{"compound": "a-Ta53Ge31Sb16", "method": "ML-r2SCAN+rVV10", "remark": "a learned potential made the glass", "modulus of elasticity [GPa]": 114}
{"compound": "amorphous 81.7SnO2-10.7Al2O3-7.7In2O3 (mol%)", "method": "ML-r2SCAN+rVV10", "remark": "a learned potential made the glass", "modulus of elasticity [GPa]": 133}
{"compound": "amorphous 37Ta2O5-63SrO (mol%)", "method": "ML-r2SCAN+rVV10", "remark": "a learned potential made the glass", "modulus of elasticity [GPa]": 67}
{"compound": "amorphous 34.6In2O3-15.8Ga2O3-28.6SnO2-21.1HfO2 (mol%)", "method": "ML-r2SCAN+rVV10", "remark": "a learned potential made the glass", "modulus of elasticity [GPa]": 119}
{"compound": "a-Ge6Sb43Te10Se41", "method": "ML-r2SCAN+rVV10", "remark": "a learned potential made the glass", "modulus of elasticity [GPa]": 21.1}
{"compound": "Ni39Co36Hf25 amorphous alloy", "method": "ML-r2SCAN", "remark": "a learned potential made the glass; the modulus is about 15% above a fully relaxed glass's", "modulus of elasticity [GPa]": 131}
{"compound": "amorphous 78.6SiO2-13.3La2O3-5.8SrO-2.3K2O (mol%)", "method": "ML-r2SCAN+rVV10", "remark": "a learned potential made the glass", "modulus of elasticity [GPa]": 65}
{"compound": "a-Ge33Te39S28", "method": "ML-r2SCAN+rVV10", "remark": "a learned potential made the glass", "modulus of elasticity [GPa]": 21.2}
{"compound": "amorphous Hf60Mg22Ti18 oxide", "method": "ML-r2SCAN+rVV10", "remark": "a learned potential made the glass", "modulus of elasticity [GPa]": 141}
{"compound": "amorphous 77.6SnO2-9.3Ga2O3-13.1TiO2 (mol%)", "method": "ML-r2SCAN+rVV10", "remark": "a learned potential made the glass", "modulus of elasticity [GPa]": 130}
{"compound": "a-Si11Sb14Te72Se3", "method": "ML-r2SCAN+rVV10", "remark": "a learned potential made the glass", "modulus of elasticity [GPa]": 18.7}
{"compound": "amorphous 87Al2O3·13Y2O3", "method": "ML-r2SCAN+rVV10", "remark": "a learned potential made the glass", "modulus of elasticity [GPa]": 146}
{"compound": "amorphous 66.7Ga2O3·21.7TiO2·11.7SnO2", "method": "ML-r2SCAN+rVV10", "remark": "a learned potential made the glass", "modulus of elasticity [GPa]": 119}
{"compound": "amorphous 74.5SnO2-17.3ZnO-6.1SiO2-2Ga2O3 (mol%)", "method": "ML-r2SCAN+rVV10", "remark": "a learned potential made the glass", "modulus of elasticity [GPa]": 120}
{"compound": "a-Sn23Si16As22Se39", "method": "ML-r2SCAN+rVV10", "remark": "a learned potential made the glass", "modulus of elasticity [GPa]": 24.7}
{"compound": "amorphous 85.9SiO2·8.7B2O3·5.4ZrO2", "method": "ML-r2SCAN+rVV10", "remark": "a learned potential made the glass", "modulus of elasticity [GPa]": 57}
{"compound": "amorphous Si89W11 oxide", "method": "ML-r2SCAN+rVV10", "remark": "a learned potential made the glass", "modulus of elasticity [GPa]": 60}
{"compound": "amorphous 54TiO2·46TeO2", "method": "ML-r2SCAN+rVV10", "remark": "a learned potential made the glass", "modulus of elasticity [GPa]": 69}
{"compound": "amorphous 31.6In2O3-36.8GeO2-31.6SnO2 (mol%)", "method": "ML-r2SCAN+rVV10", "remark": "a learned potential made the glass", "modulus of elasticity [GPa]": 103}
{"compound": "Sc63Co37 amorphous alloy (mass density 3.221 g cm⁻³)", "method": "ML-r2SCAN+rVV10", "remark": "a learned potential made the glass", "modulus of elasticity [GPa]": 133}
{"compound": "a-Sb26Se71S3", "method": "ML-r2SCAN+rVV10", "remark": "a learned potential made the glass", "modulus of elasticity [GPa]": 17.9}
{"compound": "amorphous Ta51Al26Bi23 oxide", "method": "ML-r2SCAN+rVV10", "remark": "a learned potential made the glass", "modulus of elasticity [GPa]": 84}
{"compound": "amorphous Sn45Zn44Sb11 oxide", "method": "ML-r2SCAN+rVV10", "remark": "a learned potential made the glass", "modulus of elasticity [GPa]": 114}
{"compound": "Mg61Hf20Fe14Ni5 amorphous alloy", "method": "ML-r2SCAN", "remark": "a learned potential made the glass; the modulus is about 15% above a fully relaxed glass's", "modulus of elasticity [GPa]": 56}